Values estimated by a neural network for materials that may not exist:

When Al-Si-Sc-O-N glass (cation ratio Al:Si:Sc = 66:23:11, N/(N+O) = 0.3) is calculated with ML-r2SCAN (remark: a learned potential made the glass), the ΔE_f is -2.52 eV/atom. When Li2Co2MoS3O16 (#12) is calculated with ML-HSE06, the predicted band gap E_g is 2.89 eV. When Nb3Pt(111) [Pm-3n] on La2O3(0001) [P-3m1] is calculated with ML-r2SCAN+rVV10 (remark: this method failed a lab check), the interfacial work of separation is 2.10 J/m2. We ran an ML model of the study of adsorption in HSE06+D4 (starting from r2SCAN's structures) on the (101) facet of ZrH2 (#139) and found that its H* adsorption energy ΔE_ads (hybrid DFT, HSE06+D4) is -0.42 eV. We ran ML-r2SCAN on Cs3NdSb2O6 (#164) and found that its ion-clamped dielectric constant (r²SCAN) is 3.57. We ran ML-r2SCAN on the (210) facet of Nb5Pb3Ge (#6) and found that its adsorption energy of NH3 calculated with the r²SCAN functional is -1.24 eV. We ran ML-r2SCAN on Cr3TcBe (#160) and found that its shear modulus G is 115 GPa. When bilayer YOCl is calculated with ML-r2SCAN+rVV10 (remark: this method failed a lab check), the work of adhesion is 0.266 J/m2. When Ni–P glass (58 at.% Ni and 42 at.% P) is calculated with ML-r2SCAN (remark: a learned potential made the glass; the modulus is about 15% above a fully relaxed glass's), the E is 120 GPa. When the Y_Si–Si_Y double antisite in Y2SiS (#63) (charge: 0) is calculated with ML-r2SCAN, the defect formation energy E_form of a closely spaced antisite pair is 5.87 eV. We ran ML-r2SCAN+rVV10 with HSE06 band edges on the VN(100)/single-layer MoSSe (Se side down) contact (remark: this method failed a lab check) and found that its Φ_Bn is 0.45 eV. We ran ML-r2SCAN on Na3LiBi3Ge3O12(OH) (R3c) and found that its shear modulus G is 28.8 GPa.